Surrogate-model predictions

compound & theory & remark & work of separation [J m⁻²] \\
\hline
hexagonal Ti$_{2}$AlC(0001) deposited on tetragonal W$_{5}$Si$_{3}$(101) & ML-estimated r2SCAN+rVV10 & - & 4.53 \\
R-3m MoB2(10-14) on P63/mmc Ti3SiC2(0001) & ML-estimated r2SCAN+rVV10 & - & 4.81 \\
tetragonal Cu$_{2}$S(102) deposited on cubic ThO$_{2}$(111) & ML-estimated r2SCAN+rVV10 & - & 0.88 \\
Pm-3n Nb3Sn(110) on Imm2 Cu2SnTe3(010) & ML-estimated r2SCAN+rVV10 & - & 2.56 \\
orthorhombic TiSi(001) deposited on orthorhombic PtGe$_{2}$(101) & ML-estimated r2SCAN+rVV10 & - & 2.31 \\
cubic Nb$_{3}$Au(100) deposited on cubic NiSi$_{2}$(110) & ML-estimated r2SCAN+rVV10 & - & 3.43 \\
cubic CoO(100) deposited on cubic GeTe(100) & ML-estimated r2SCAN+rVV10 & - & 0.74 \\
cubic La(100) deposited on orthorhombic Hf$_{3}$AlN(021) & ML-estimated r2SCAN+rVV10 & - & 2.62 \\
cubic ScPt(110) deposited on rhombohedral CaCN$_{2}$(01-12) & ML-estimated r2SCAN+rVV10 & this method failed a lab check: work of separation & 1.07 \\
Pmmn Cu3Al(100) on P21/c HfO2(10-1) & ML-estimated r2SCAN+rVV10 & this method failed a lab check: work of separation & 1.37 \\
monoclinic Ni$_{5}$Ge$_{3}$(100) deposited on orthorhombic CuTe(001) & ML-estimated r2SCAN+rVV10 & - & 1.2 \\
P4/mmm MnGa(001) on I4/mcm AgAuF4(100) & ML-estimated r2SCAN+rVV10 & this method failed a lab check: work of separation & 3.98 \\